Estimates, from a fitted model

# ML-estimated work function Φ [eV]; ML-estimated thermal conductivity λ [W/(cm K)]
Ca3SrO | 2.88, 0.248
Ti0.4V0.6I2 | 4.33, 0.0115
RbYbTe1.9O0.1 | 3.70, 0.0098
PrTeCl | 4.84, 0.0133
As0.9Sn0.1 (Cmce, orthorhombic) | 4.67, 0.0220
GdTe6 | 4.63, 0.109
SnAs2S6 (R3, rhombohedral) | 5.15, 0.0203
TlBi0.5Sb0.5Te2 | 4.75, 0.0080